the cubic Si(110)/cubic Si(110) heterojunction, lattice match 2 was studied in ML-r²SCAN+rVV10 with HSE06 band edges, where its VBO (film relative to the substrate) equals -0.01 eV.
Tl2Na2TeBr2 (#70) was studied in ML-r²SCAN+rVV10, where its average electron effective mass equals 0.36 m₀.
a film of half-Heusler YNiSb(110) on orthorhombic FeSe2(010) was studied in ML-r²SCAN+rVV10 (remark: this method failed a lab check), where its interfacial work of separation equals 1.76 J m-2.
Within ML-r²SCAN+rVV10 with HSE06 band edges, the Ti(0001)/1L-HfS2 junction (remark: this method failed a lab check) is found to have a Schottky barrier height for electrons of 0.56 eV.
Within ML-HSE06 + SOC, the InSb–AlAs0.25Sb0.75 heterointerface, coherently strained to (001)-oriented In0.5Ga0.5Sb (remark: this method failed a lab check) is found to have a CBO (AlAs0.25Sb0.75 relative to InSb) of 0.43 eV.
Sm2GdSbO7 (#63) was studied in ML-r²SCAN, where its average electron effective mass equals 0.56 m₀.
Within ML-r²SCAN, AlBePTe (#186) is found to have an E_form of -0.55 eV/atom.
Within ML-HSE, BiNiAl5O5F10 (#84) is found to have an estimated band gap Eg of 5.05 eV.
Within ML-HSE, Sr16Ge8S35 (#1) is found to have an estimated band gap Eg of 2.52 eV.
Within ML-r²SCAN, the CsNaTe(100) surface (#62) is found to have an E_surf of 0.25 J m-2.
the GeVO5N(010) surface (#33) was studied in ML-r²SCAN, where its E_surf equals 0.31 J m-2.
Within ML-r²SCAN+rVV10, YTaO4(−111) covered by Cr(110) (remark: this method failed a lab check) is found to have an interfacial work of separation of 1.70 J m-2.
Ag5SbO5 (#12) was studied in ML-r²SCAN, where its effective mass of a hole (m*h) equals 2.16 m₀.
Within ML-r²SCAN+rVV10, a neutral Li vacancy in Li3In2As5Se12 (P1) (Li-rich) is found to have an energy of formation of 2.84 eV.
Ni in Rh at 600 K was studied in ML-r²SCAN, where its intergranular segregation free energy equals -0.20 eV.
Within ML-r²SCAN, Zr2Nb3Ru4O (R-3m) is found to have a compression modulus of 222 GPa.
Within ML-r²SCAN, Ga4PtAg (#123) is found to have an estimated band gap Eg of 0.00 eV.
AgYBaTe3 (#11) (at 300 K) was studied in ML-r²SCAN+rVV10, where its lattice thermal conductivity κ_pure of isotopically pure material equals 1.39 W/m·K.
Within ML-r²SCAN, IrHf2Si2 (#127) is found to have an intraband plasma frequency of 2.93 eV.
Cu3Fe2Se6O18 (#14) was studied in ML-r²SCAN+U (remark: without LO-TO splitting), where its highest phonon wavenumber at q = 0 (without LO–TO splitting) equals 861 cm-1.
The (100) surface of Pt2TiZn (Fm-3m) was studied in ML-RPBE, where its adsorption energy of CO calculated with the RPBE functional equals -1.03 eV.
Within ML-r²SCAN+rVV10 with HSE06 band edges, the Sn(100)/1L-Bi2Se3 junction (remark: this method failed a lab check) is found to have a Schottky barrier height for electrons of -0.78 eV.
the hexagonal AgCoO2(10-10)/tetragonal AlGaAs2(100) [zincblende (110)] heterojunction was studied in ML-r²SCAN+rVV10 with HSE06 band edges, where its VBO (AgCoO2 relative to AlGaAs2) equals -1.24 eV.
Within ML-r²SCAN, Mn4VNb (#216) is found to have a compression modulus of 93 GPa.
Within ML-HSE06 on a learned potential's paths, Ga vacancy diffusion in Ga6Rb4SbAs7 (#2) (ion charge: 3, path: the easiest) is found to have a migration energy barrier of 1.30 eV.
dimanganese nitride (#2) was studied in ML-HSE, where its estimated band gap Eg equals 0.00 eV.
the IrBa4Se6(11-20) surface (#167) was studied in ML-RPBE, where its energy of hydrogen adsorption with the revised Perdew–Burke–Ernzerhof (RPBE) functional equals -0.32 eV.
PdAg6Au (P4/mmm) was studied in ML-PBEsol + SOC, where its bulk resistivity at room temperature equals 2.82 μΩ cm.
amorphous Zr86Mo14 oxynitride with 23% N was studied in ML-r²SCAN with HSE06's shift (remark: a learned potential made the glass; this method failed a lab check), where its estimated Tauc gap equals 3.32 eV.
The (31-1) surface of Co5Ru2 (C2/m) was studied in ML-r²SCAN, where its vacuum work function equals 4.92 eV.
Within ML-r²SCAN, neutral V_Cu in CuRh2 (#62) (Cu-rich) is found to have an energy of formation of 1.56 eV.
Pd2Si(0001) covered by La(001) was studied in ML-r²SCAN+rVV10 (remark: this method failed a lab check), where its interfacial work of separation equals 2.97 J m-2.